Estimates for ideal, clean interfaces

I4₁/amd Mg₂NF(001)/P4/nmm BaHfN₂(001) stack by surrogate r²SCAN+rVV10 => interface separation energy 1.6 J/m2